Machine-learning estimates, not calculations

Task: estimate the ML-estimated r2SCAN+rVV10 result for L12 ThRh₃(111) on top of rhombohedral Bi(0001).
Answer: interfacial work of separation 2.3 J/m^2

Q: What does ML-estimated r2SCAN+rVV10 give for Fm-3m Ir2P(111) on R-3m NaInSe2(10-11) (remark: this method failed a lab check: work of separation)?
A: The interfacial work of separation is 1.3 J/m^2.